{"formula": "amorphous Ti17.4Bi8Al4.9Ta4.5O65.3", "xc": "ML-r2SCAN+rVV10", "remark": "a learned potential made the glass", "Young's modulus [GPa]": 97}
{"formula": "Rb2MgH3F", "sg": "Immm", "case": "at 300 K", "xc": "ML-r2SCAN meta-GGA", "lattice thermal conductivity without isotope scattering [W m⁻¹ K⁻¹]": 4}
{"formula": "PtZn in contact with ZnO(000-1)", "xc": "ML-r2SCAN meta-GGA", "areal energy density of the interface [J m⁻²]": 1.3}
{"formula": "amorphous Si53Hf27Ir20 oxide", "xc": "ML-r2SCAN meta-GGA", "remark": "a learned potential made the glass", "dielectric constant κ (static)": 8}